At the ML-DD-RSH-CAM level, a silicon atom occupying an arsenic lattice site in tetragonal As1 La1 Mg1 O1 [P4/nmm, tetragonal] (remark: further charges may be stable) shows an acceptor ionization energy (0/-1) of 0.99 eV.
According to ML-r²SCAN, trigonal Ba6 Br2 F1 N3 [P-3m1, trigonal] has a conduction-band effective mass of 0.61 m₀.
According to ML-r²SCAN, a (100) slab of tetragonal Ca1 Nb2 O6 Ta2 [P4/mmm, tetragonal] has an E_surf of 1.44 J/m2.
According to ML-HSE06 + SOC, Ge/Si₀.₀₆₂₅Ge₀.₈₇₅Sn₀.₀₆₂₅ on AlAs₀.₄₃₇₅P₀.₅₆₂₅(001) (remark: this method failed a lab check) has a valence band discontinuity ΔE_v (positive if higher in Ge) of -0.09 eV.
At the ML-r2SCAN, quasi-harmonic to first order level, Zr5NbSi5 [P6222] shows an average linear CTE at 300 K (r2SCAN) of 7.3 ppm/°C.
According to ML-r2SCAN with HSE06 band edges, NbPt₂/AlGaAs₂ (110) (remark: this method failed a lab check) has a barrier height Φ_Bn of 0.89 eV.
At the ML-HSE06 + SOC level, GaP₁₋ₓSbₓ (x = 0.3125)/Hg₀.₀₆₂₅Mg₀.₉₃₇₅S₀.₈₁₂₅Se₀.₁₈₇₅ on In₀.₂₅Ga₀.₇₅As(001) (remark: this method failed a lab check) shows a conduction band discontinuity ΔE_c (positive if higher in Hg₀.₀₆₂₅Mg₀.₉₃₇₅S₀.₈₁₂₅Se₀.₁₈₇₅) of -0.02 eV.
At the ML-r²SCAN level, Na2Cr3Ir4Si3O24 [P1] shows an E_form of -1.76 eV atom⁻¹.